At the ML-DFT-r2SCAN level, lanthanum manganese vanadium oxide (La6Mn6V2O25) (space group #2) shows an estimated smallest valence-to-conduction band separation at the same k-point of 0.5 eV.
According to ML-r2SCAN+rVV10, LiSc2Te4 (space group P21/m) has a density of states at the Fermi level of 0.19 per eV per atom.
According to ML-DFT-r2SCAN, Rh2PtCo intermetallic (space group #123) has a first (lowest) plasmon energy of 15 eV.
According to ML-DFT-r2SCAN, La4Mn6Pd5Pt3Si4 (space group #139) has a reflectivity at the dip of 43 %.